# Surrogate-model predictions for known or invented materials (not first-principles results)

With an ML model of a dielectric-dependent hybrid + spin-orbit coupling, we obtain for the interface of β-Al0.25In0.5Ga1.25O3 with β-AlIn0.5Ga0.5O3, coherently strained to (−201)-oriented β-Ga2O3 (remark: this method failed a lab check) a VBO (first layer − the second layer) of 0.15 eV.
Calculations on glassy Si0.65Al0.25Li0.1O1.72 with ML-r2SCAN with HSE06's shift (remark: a learned potential made the glass; this method failed a lab check) yield a predicted Tauc bandgap Eg of 6.78 eV.
Calculations on I4mm BaSrTi2O6(110) [perovskite (100)] on I4/mmm Y2BiO2(001) with ML-r2SCAN+rVV10 (remark: this method failed a lab check) yield a work per unit area to separate the interface into two free surfaces of 2.74 J/m2.
With ML-r2SCAN+rVV10, we obtain for Na2Li2TlBr5 in Immm a hole effective mass of 1.10 m_0.